# Values estimated by a neural network for possibly hypothetical materials

* Nd2Zn2Cd [Cmmm]: ML-r²SCAN free-carrier plasma frequency 3.94 eV
* Ta2Ru5P [Pbam]: ML-r²SCAN free-carrier plasma frequency 2.61 eV